Properties predicted by machine learning for real and hypothetical materials (not first-principles results)

compound; symmetry; method; formation energy from the elements [eV atom⁻¹]
NbSr3O6; P2_1/c; ML-r2SCAN; -2.9
ordered Zr3In0.5Ga0.5; Pm-3; ML-r2SCAN; -0.3
Gd8I7O24; P-1; ML-r2SCAN; -2.1
FeNB2O6; P-42_1m; ML-r2SCAN+U; -1.7
MgPd8Pt2; C2/m; ML-PBEsol; -0.2
BeBaB4O8; P6_3mc; ML-r2SCAN; -2.8
BiMg2Ba; I4/mmm; ML-r2SCAN; -0.4
ordered LiSnSbTe1.5Se1.5; Imm2; ML-r2SCAN+rVV10; -0.5
SnBi2Nb2O9; I4/mmm; ML-r2SCAN; -2.1
SrSnS3O12; R3c; ML-r2SCAN; -1.8
Pt2CeSi2; P4/nmm; ML-r2SCAN; -1.2
SnAg2Ga; C2; ML-PBEsol; 0.0